Machine-learning estimates for known or invented materials (not first-principles results).

Task: estimate the ML-r²SCAN+U shifted to the HSE06 gap result for triclinic RaNiP2O7 [P-1].
Answer: reciprocal dispersive power 65

Q: What does ML-r2SCAN give for orthorhombic Zr3NiPt2Zn2Al [Amm2]?
A: The Pugh's ratio B/G is 2.95.

Task: estimate the ML-r2SCAN result for orthorhombic La2CuAu [Amm2].
Answer: absorptive part of the interband relative permittivity at 1 eV 42.6

Q: What does ML-r2SCAN give for Ta6C3N [R3]?
A: The width of the hyperbolic region is 0.000 eV.

Task: estimate the ML-DD-RSH-CAM result for an Al dopant on a Hf site in trigonal Hf2N2S [P-3m1] (remark: further charges may be stable).
Answer: trap depth E_c − E_t (−1/0) 1.80 eV

Task: estimate the ML-r2SCAN result for orthorhombic TaTi5V6C7 [Immm].
Answer: absorptive part of the interband relative permittivity at 0.75 eV 38.2

Task: estimate the ML-r2SCAN result for Sc2Sr2IrIn6 [P4/mmm].
Answer: maximum ρλ over the transport axes 40.7 ×10⁻¹⁶ Ω m²

Q: What does ML-r2SCAN give for cubic MgRhIrIn [F-43m]?
A: The light transmittance τ_v of a 10 nm layer is 28.6 %.

Task: estimate the ML-r2SCAN result for orthorhombic Ti3Fe2Cu2Y4 [Pmc21].
Answer: spin polarization P at the Fermi energy -1 %

Q: What does ML-r²SCAN+rVV10 give for body-centered tetragonal In(101) on columbite MgNb2O6(100)?
A: The shortest interatomic distance across the interface is 2.35 Å.

Q: What does ML-r²SCAN+rVV10 give for BeBr2 [I41/acd] (at 300 K)?
A: The lattice thermal conductivity κ_L for 100 nm grains is 0.87 W/(m·K).

Task: estimate the ML-r²SCAN+rVV10 result for tetragonal Li2MgSnSe4 [I-4] (absolute temperature 300 K).
Answer: tunnelling contribution as a percentage of thermal conductivity 1.4

Q: What does ML-r2SCAN give for orthorhombic Zr8Nb2Ir5Rh5 [Pbam]?
A: The elastic tensor component C11 is 273 GPa.

Task: estimate the ML-r2SCAN result for BaLa4In [P4/mmm].
Answer: smallest intraband plasma frequency 1.36 eV

Q: What does ML-r2SCAN give for monoclinic Ag2PdTiO4 [Pc]?
A: The highest transverse thin-film piezoelectric coefficient e_31,f is 0.98 C m⁻².

Q: What does ML-r2SCAN give for Zr6InBN10 [C2/m]?
A: The estimated SOC-corrected minimum direct gap is 1.41 eV.